InRhBr4 (indium rhodium bromide) [Cc] was studied in ML-DFT-r2SCAN, where its r2SCAN electronic dielectric constant equals 5.94.